| formula | space group | system | method | E_f [eV] |
|---|---|---|---|---|
| BaTeO₃ (barium tellurite) | No. 14 | neutral V_Te, under tellurium-rich conditions | ML-DFT (r2SCAN) | 5.0 |
| Sc₂SbTe | No. 194 | neutral V_Sc, under scandium-rich conditions | ML-DFT (r2SCAN) | 1.5 |